Output of a DFT surrogate (not first-principles results).

- BaF(OH) bilayer: ML-r2SCAN+rVV10 (remark: this method failed a lab check) work of separation 0.498 J/m²
- amorphous Ge40As23Te26Se11: an ML model of a learned potential density 5.04 g/cm³
- InNiB₃₂As₃₃ in P4̄3m, no. 215, B vacancy defect (Vac_B): ML-r2SCAN with HSE06 band edges (remark: further charges may be stable) transition level above valence band (+1/0) 0.18 eV
- Fr₂Li₄AlF₉ in Fm3̄m, no. 225: ML-PBEsol shear modulus 19.5 GPa
- a-SnGeTeSe (atomic ratio Sn:Ge:Te:Se = 23:17:50:10): ML-r2SCAN with HSE06's shift (remark: a learned potential made the glass; this method failed a lab check) predicted Tauc gap 0.41 eV
- Fe₂Mo₃Cl₉ in P3m1, no. 156: ML-r2SCAN+U+rVV10 electron effective mass 15.7 electron masses
- La2ScAlS6 in P21/c, La vacancy, in the growth that favours it most: ML-r2SCAN with HSE06 band edges (remark: further charges may be stable) formation energy with Fermi level in mid gap 1.31 eV
- La₂ScSbO₇ in Imma, no. 74: ML-HSE06 predicted band gap 4.71 eV
- BaNi3Zn2 in Cmcm, (110) surface: ML-r2SCAN+rVV10 work function 2.63 eV
- MgZrNi₂Sb₂ in I4̄2d, no. 122: ML-r2SCAN electron effective mass 0.80 electron masses
- RbLaCaSe₃ in Cmcm, no. 63: ML-r2SCAN+rVV10 formation energy -2.09 eV per atom
- Yb₆In₅S₁₆ in C2/m, no. 12, (101) slab: ML-r2SCAN work function 5.64 eV
- interface of Sr₀.₅Pb₀.₅Sn₀.₅Ti₀.₅O₃ with KTaO₃, coherently strained to (001)-oriented Ba₀.₅Sr₀.₅TiO₃: an ML model of a dielectric-dependent hybrid+SOC (remark: this method failed a lab check) electron barrier from the first layer into the second -0.90 eV
- CaNiO3 in P63/mmc: ML-r2SCAN (remark: without LO-TO splitting) highest zone-center phonon 719 cm⁻¹
- BaTeO₂(SO₄) in P2₁2₁2₁, no. 19: ML-HSE06 electronic permittivity 3.06
- sillenite-type Bi₁₂AlO₂₀, (110) slab: ML-r2SCAN+rVV10 surface energy 0.64 J/m²